the ML palladium diselenide/hafnium nitride (100) interface was studied in ML-r²SCAN+rVV10, where its unrelaxed work of separation W_sep equals 3.71 J/m². Within ML-r²SCAN+rVV10, monolayer phosphorene on VS2 is found to have an unrelaxed work of separation W_sep of 0.33 J/m². Within ML-r²SCAN+rVV10, the ML antimony telluride/cadmium(10-10) interface is found to have an unrelaxed work of separation W_sep of 0.45 J/m². the ML tin diselenide/rhodium(110) interface was studied in ML-r²SCAN+rVV10, where its unrelaxed work of separation W_sep equals 4.80 J/m².